| crystal | functional | remark | electron barrier [eV] |
|---|---|---|---|
| Pt7Cu/ZnO(0001) | ML-r²SCAN with HSE06 band edges | this method failed a lab check | 1.0 |
| MgY/CdZnTe2(110) | ML-r²SCAN with HSE06 band edges | this method failed a lab check | 0.2 |
| Au2Ga/Ge(111) | ML-r²SCAN with HSE06 band edges | this method failed a lab check | 0.7 |
| CaBi2 on SiGe(110) | ML-r²SCAN with HSE06 band edges | this method failed a lab check | 0.8 |
| PtGe2/ZnO(10-10) | ML-r²SCAN with HSE06 band edges | this method failed a lab check | 0.1 |
| RhO2 on GaP(110) | ML-r²SCAN with HSE06 band edges | this method failed a lab check | 1.3 |
| YRh5 on Si(111), with segregated Al | ML-r²SCAN with HSE06 band edges | this method failed a lab check | 0.6 |
| MoAl5/SiGe(100) | ML-r²SCAN with HSE06 band edges | this method failed a lab check | 0.6 |
| LaCu2 on InAlAs2(110) | ML-r²SCAN with HSE06 band edges | this method failed a lab check | 0.3 |
| HfNi2Si2/InP(100) | ML-r²SCAN with HSE06 band edges | this method failed a lab check | 0.4 |
| YRh2/GaAs(110) | ML-r²SCAN with HSE06 band edges | this method failed a lab check | 0.5 |
| RhGe/GaAs(110) | ML-r²SCAN with HSE06 band edges | this method failed a lab check | 0.7 |
| LaZn4/diamond(111) | ML-r²SCAN with HSE06 band edges | this method failed a lab check | 4.1 |
| YSi/Ge(110) | ML-r²SCAN with HSE06 band edges | this method failed a lab check | 0.6 |
| Ni3Sb/InP(100) | ML-r²SCAN with HSE06 band edges | this method failed a lab check | 0.4 |
| PdSn3/β-Ga2O3(001) | ML-r²SCAN with HSE06 band edges | this method failed a lab check | 1.0 |
| RhGa/InGaAs2(001) | ML-r²SCAN with HSE06 band edges | this method failed a lab check | 0.0 |
| Ti3Ga/diamond(111) | ML-r²SCAN with HSE06 band edges | this method failed a lab check | 3.9 |
| Os on 3C-SiC(001) | ML-r²SCAN with HSE06 band edges | this method failed a lab check | 0.7 |
| NbRh3/c-BN(110) | ML-r²SCAN with HSE06 band edges | this method failed a lab check | 3.1 |
| MgB2/Ge(111) | ML-r²SCAN with HSE06 band edges | this method failed a lab check | 0.5 |
| Ti2Pd/InAlAs2(001) | ML-r²SCAN with HSE06 band edges | this method failed a lab check | 0.5 |
| LaZn/α-Ga2O3(0001) | ML-r²SCAN with HSE06 band edges | this method failed a lab check | 0.0 |
| Ta2Co on Si(001), with segregated La | ML-r²SCAN with HSE06 band edges | this method failed a lab check | 0.4 |
| BaSi/α-Ga2O3(0001) | ML-r²SCAN with HSE06 band edges | this method failed a lab check | 0.0 |
| YPb2/4H-SiC(000-1) | ML-r²SCAN with HSE06 band edges | this method failed a lab check | 2.1 |
| Mo2S3/ZnO(10-10) | ML-r²SCAN with HSE06 band edges | this method failed a lab check | 0.4 |
| TiNi3 on ZnO(000-1) | ML-r²SCAN with HSE06 band edges | this method failed a lab check | 0.3 |
| NbIr/SiGe(100) | ML-r²SCAN with HSE06 band edges | this method failed a lab check | 0.6 |
| PtCoO2/3C-SiC(100) | ML-r²SCAN with HSE06 band edges | this method failed a lab check | 0.3 |
| PdCu/SiGe(100) | ML-r²SCAN with HSE06 band edges | this method failed a lab check | 0.7 |